Machine-learning estimates, not calculations

{"compound": "orthorhombic palladium monogermanide (011) on a B2 ErMg(100) substrate", "method": "estimated r2SCAN+rVV10", "work of separation [J/m²]": 3.25}
{"compound": "hexagonal Ti₂AlC(0001) on a perovskite praseodymium scandate (100) substrate", "method": "estimated r2SCAN+rVV10", "remark": "this method failed a lab check: work of separation", "work of separation [J/m²]": 2.45}
{"compound": "cubic rubidium auride oxide (110) on a rhombohedral RbLaSe₂(101̄4) substrate", "method": "estimated r2SCAN+rVV10", "work of separation [J/m²]": 0.57}
{"compound": "orthorhombic SrCaSn(001) on a cubic calcium sulfide (100) substrate", "method": "estimated r2SCAN+rVV10", "work of separation [J/m²]": 0.59}
{"compound": "Pnnm CuSe2(101) on R-3m Ca2PI(10-14)", "method": "estimated r2SCAN+rVV10", "remark": "this method failed a lab check: work of separation", "work of separation [J/m²]": 0.82}
{"compound": "orthorhombic nickel germanide (001) on an orthorhombic barium zinc fluoride (010) substrate", "method": "estimated r2SCAN+rVV10", "remark": "this method failed a lab check: work of separation", "work of separation [J/m²]": 0.38}
{"compound": "monoclinic Nb₂Se(001) on a fcc gold(111) substrate", "method": "estimated r2SCAN+rVV10", "work of separation [J/m²]": 1.41}
{"compound": "Cmcm ZrTe5(010) on Fm-3m Rh(100)", "method": "estimated r2SCAN+rVV10", "work of separation [J/m²]": 1.91}